Formula, Space group, Functional, Absorption of a small sphere in water (700 to 1350 nm) [μm²/μm³]
cubic CaPt5, #216, ML-r2SCAN, 3.4
Zn2Rh9Sn, P4/mmm, ML-r2SCAN, 2.5
tetragonal LaAuSn2, #129, ML-r2SCAN+rVV10, 5.4
orthorhombic Co2TaTe2, #62, ML-r2SCAN, 3.8
tetragonal Bi10PdPt2Au2, #115, ML-r2SCAN+rVV10, 3.5
rhombohedral Hf3Te16Rh3W3, #148, ML-r2SCAN, 4.0
LaBiSb2, P4/mmm, ML-r2SCAN+rVV10, 3.3
orthorhombic MgIn2AgAu8, #51, ML-r2SCAN, 2.3
pyrite-type PdSb2, -, ML-r2SCAN, 3.0
BaCaNi4In2, I-42d, ML-r2SCAN, 6.5
tetragonal YPt6Sn, #123, ML-r2SCAN, 3.3
cubic Y4Mg12Si, #229, ML-r2SCAN, 4.5
Y2IrZn16, R3m, ML-r2SCAN, 4.3
orthorhombic Sr2Ca8Os2Pt2N7, #42, ML-r2SCAN, 5.8
CaNiAu, Imma, ML-r2SCAN, 4.6
monoclinic ZrSiAs2, #6, ML-r2SCAN+rVV10, 2.5